Rough figures, taken from calculations and perturbed at random.

Applied to the H interstitial neighboring Se incorporated on the As sublattice in AsGa, approximate DFT-r2SCAN gives the metastable (2+/+) thermodynamic transition level above the valence band edge as 0.8 eV.
Approximate DFT-HSE06 metastable (2-/3-) thermodynamic transition level above the valence band edge for an O vacancy neighboring C incorporated on the O sublattice in ferroelectric orthorhombic HfO2: 5.13 eV.
Approximate DFT-HSE06 puts the metastable (3-/4-) thermodynamic transition level above the valence band edge for Ge incorporated on the Y sublattice neighboring Ge incorporated on the Y sublattice in cubic O3Y2 (Ia-3) (remark: some electrons of Ge_Y–Ge_Y(-4) may be the host's own; the host may rearrange around Ge_Y–Ge_Y(-4)) at about 5.23 eV.
For F incorporated on the O sublattice in cubic O3Y2, the metastable (0/-) thermodynamic transition level above the valence band edge expected from approximate PBE0 is about 5.74 eV.
Result for Sr incorporated on the Zr sublattice neighboring La incorporated on the Zr sublattice in monoclinic O2Zr (remark: the host may rearrange around La_Zr–Sr_Zr(-1)), approximate DFT-r2SCAN level, metastable (-/2-) thermodynamic transition level above the valence band edge: 1.03 eV.
Note that the approximate DFT-HSE06 metastable (2+/+) thermodynamic transition level above the valence band edge for C incorporated on the O sublattice neighboring C incorporated on the O sublattice in monoclinic ordered Hf0.5Zr0.5O2 (Pc, long-range-ordered alloy) (remark: a level of C_O–C_O may be missing) is about 3.4 eV.
At the approximate DFT-r2SCAN level, the metastable (-/2-) thermodynamic transition level above the valence band edge for the H interstitial neighboring the H interstitial in monoclinic HfO2 is about 2.86 eV.
The predicted metastable (4+/3+) thermodynamic transition level above the valence band edge for W incorporated on the In sublattice neighboring N incorporated on the O sublattice in bixbyite In2O3 (Ia-3), using approximate DFT-r2SCAN, is -0.13 eV.
According to approximate DFT-r2SCAN, the metastable (0/-) thermodynamic transition level above the valence band edge for Sc incorporated on the Hf sublattice neighboring N incorporated on the O sublattice in monoclinic ordered Hf0.5Zr0.5O2 (Pc, long-range-ordered alloy) equals about 1.7 eV.
The value we adopt for the approximate DFT-r2SCAN metastable (2+/+) thermodynamic transition level above the valence band edge of F incorporated on the N sublattice neighboring F incorporated on the N sublattice in GaN is 2.21 eV.
Approximate DFT-HSE06 predicts the metastable (0/-) thermodynamic transition level above the valence band edge for the H interstitial in h-BN (P63/mmc) to be about 2.1 eV.
The predicted metastable (3+/2+) thermodynamic transition level above the valence band edge for C incorporated on the O sublattice neighboring Al incorporated on the In sublattice in cubic In2O3, using approximate PBE0, is 1.4 eV.
Question: For S incorporated on the P sublattice neighboring O incorporated on the P sublattice in InP, what is the metastable (2+/+) thermodynamic transition level above the valence band edge in approximate DFT-HSE06? Answer: about 1.3 eV.
Method: approximate DFT-r2SCAN; property: metastable (0/-) thermodynamic transition level above the valence band edge; structure: Hf incorporated on the Ga sublattice neighboring C incorporated on the O sublattice in monoclinic Ga2O3; value: 2.00 eV.
At the approximate PBE0 level, the metastable (0/-) thermodynamic transition level above the valence band edge for Sr incorporated on the Hf sublattice in baddeleyite-type HfO2 (remark: the host may rearrange around Sr_Hf(0)) is 1.67 eV.
For N on O's site in β-Ga2O3 (C2/m), the approximate DFT-r2SCAN metastable (3+/2+) thermodynamic transition level above the valence band edge is about -0.3 eV.
